GaMgScSe₂Te₂ [P1] was studied in ML-r²SCAN+rVV10, where its ratio of bulk modulus to shear modulus equals 2.15.